# Learned estimates of DFT results for real and hypothetical materials (not first-principles results)

With ML-r²SCAN+rVV10, we obtain for amorphous copper-tellurium (22 at.% Cu and 78 at.% Te) (remark: a learned potential made the glass) a density of 5.94 g/cm³. Calculations on amorphous germanium-tellurium-selenium (3 at.% Ge, 37 at.% Te and 60 at.% Se) with ML-r²SCAN+rVV10 (remark: a learned potential made the glass) yield a density of 4.91 g/cm³. With ML-r²SCAN+rVV10, we obtain for amorphous Zn19.8Al14.5In9.7O56 (remark: a learned potential made the glass) a density of 5.05 g/cm³. With ML-r²SCAN+rVV10, we obtain for amorphous Sr17As6Nb77 (remark: a learned potential made the glass) a density of 6.51 g/cm³. Calculations on amorphous Te68Au32 oxide with ML-r²SCAN+rVV10 (remark: a learned potential made the glass) yield a density of 6.21 g/cm³. Calculations on amorphous Ir41Sn38In21 oxide with ML-r²SCAN+rVV10 (remark: a learned potential made the glass) yield a density of 7.38 g/cm³. Calculations on amorphous gallium-barium-selenium (54 at.% Ga, 7 at.% Ba and 39 at.% Se) with ML-r²SCAN+rVV10 (remark: a learned potential made the glass) yield a density of 5.02 g/cm³. With ML-DFT-r2SCAN, we obtain for cobalt-iron-boron glass (57 at.% Co, 27 at.% Fe and 16 at.% B) (remark: a learned potential made the glass) a density of 8.12 g/cm³. Calculations on amorphous Ta19Bi5.2Si4.6Nb1.8O69.3 with ML-r²SCAN+rVV10 (remark: a learned potential made the glass) yield a density of 6.81 g/cm³. With ML-DFT-r2SCAN, we obtain for amorphous Ni73B7P14Co6 (remark: a learned potential made the glass) a density of 8.22 g/cm³. With ML-r²SCAN+rVV10, we obtain for amorphous Sn18.7Ge11.2In4.1O66 (remark: a learned potential made the glass) a density of 5.91 g/cm³. With ML-r²SCAN+rVV10, we obtain for amorphous La38.1Ba2.4O59.5 (remark: a learned potential made the glass) a density of 6.11 g/cm³.